Estimates, from a fitted model

Each compound, then its ML-estimated minimum direct gap [electron-volts]
Mn0.77Sb0.23O2: 1.9
Sr0.01Ba0.99ZrN2: 2.0
GaSi0.96Bi0.04: 1.1
SbCu2NiSe4: 0.63
CeDyTl3BiS6: 1.4
LiYSe2: 3.5
Se0.78Te0.22: 1.3
MnBiW2O8: 2.4
Al2Tl2SeS3: 2.3
Cs2PdF4: 4.3
AlC3BrSeOCl5: 4.5
Re3B2P9: 1.1
Rb2Li2Sb2Te5: 1.1
(HfBr3CoBr3)3Bi2Cl9: 2.5
Ir0.6432La0.0268Se2: 0.73
SrCsAsS4: 3.1
Na3NbTe4: 1.4
ordered Na0.5Rb2.5N: 0.8
Sn0.96In0.04S: 1.3
Ba2ScO3Br: 5.1
Ga0.6B0.4N: 5.1
Fe2.73Ti0.27O4 (#227): 1.6
Ga2Co2S5 (#164): 1.3
Sb2H18I9N3O3: 2.7